Surrogate-model predictions

ML-predicted r²SCAN+rVV10 gives Pm-3m ErMg(100) on R-3m PtTe(0001) a work of separation of 2.68 J/m².
ML-predicted r²SCAN+rVV10 gives a Pm-3m VTc(111)/P4_2/nmc HfO2(100) stack (remark: this method failed a lab check: work of separation) a work of separation of 2.59 J/m².
ML-predicted r²SCAN+rVV10 gives I4/mmm HfH2(101) on Fd-3m YNi2(110) a work of separation of 3.04 J/m².
ML-predicted r²SCAN+rVV10 gives Fd-3m LuIr2(111) on P3121 IrGe4(0001) a work of separation of 3.42 J/m².
ML-predicted r²SCAN+rVV10 predicts that a R-3c Ti2O3(0001)/I4/mmm Bi2O2Se(103) stack (remark: this method failed a lab check: work of separation) has a work of separation of 2.21 J/m².
ML-predicted r²SCAN+rVV10 predicts that a P6_3/mmc Ti2GaC(10-10)/P6_3mc GaN(10-10) stack (remark: this method failed a lab check: work of separation) has a work of separation of 1.62 J/m².
ML-predicted r²SCAN+rVV10 predicts that a Pm-3m MgPd(100)/Pn-3m SiC2N4(111) stack (remark: this method failed a lab check: work of separation) has a work of separation of 1.34 J/m².
ML-predicted r²SCAN+rVV10 gives a Pn-3m SiC2N4(100)/I4/mmm Sr4As2O(001) stack a work of separation of 0.69 J/m².
ML-predicted r²SCAN+rVV10 predicts that Pm-3m Sr3SnO(110) on P2/c MgWO4(010) (remark: this method failed a lab check: work of separation) has a work of separation of 0.76 J/m².
ML-predicted r²SCAN+rVV10 predicts that a Pm-3n Mo3Ga(110)/P4/mmm CuAu(001) stack has a work of separation of 4.24 J/m².
ML-predicted r²SCAN+rVV10 gives P63/mmc AuSn(10-11) on Im-3m W(110) a work of separation of 2.98 J/m².
ML-predicted r²SCAN+rVV10 predicts that a P3_221 SiO2(01-11)/P4_2/mnm MnF2(100) stack has a work of separation of 0.93 J/m².